SrAu₆Ge₄ in I-42m by ML-DFT (r2SCAN) => ε″ (interband, 2 eV) 22
La5Zr3N8 in R-3m by ML-DFT (r2SCAN) => ε″ (interband, 2 eV) 1.1
Ta₂Ti₆Zn₃Te₆Mo₁₄ in Amm2 by ML-DFT (r2SCAN) => ε″ (interband, 2 eV) 28
Ir₄Rh₃ in I-43d by ML-DFT (r2SCAN) => ε″ (interband, 2 eV) 37
LiCa8Y2Zn11Ag2 in Cm by ML-DFT (r2SCAN) => ε″ (interband, 2 eV) 11
La2Rh3 in Cmce by ML-DFT (r2SCAN) => ε″ (interband, 2 eV) 25
Hf₇ZrAgBi₄ in P-1 by ML-DFT (r2SCAN) => ε″ (interband, 2 eV) 19
Ca₂Pd₃Si in R-3m by ML-DFT (r2SCAN) => ε″ (interband, 2 eV) 13